Estimated by a model fitted to DFT

4H-SiC, As_C-O_Si pair | ML-predicted HSE06 | binding energy (positive if they attract) (As_C(+1) + O_Si(-2) → As_C–O_Si(-1)): 3.08 eV
α-Al2O3, As-on-Al substitution next to the Re-on-Al substitution | ML-HSE06 | binding energy of the complex formed via As_Al(+2) + Re_Al(+3) → As_Al–Re_Al(+5): -2.24 eV
polar orthorhombic HfO2, As_O-C_Hf pair | ML-estimated HSE06 | binding energy (positive if they attract) (As_O(-1) + C_Hf(-2) → As_O–C_Hf(-3)): 1.75 eV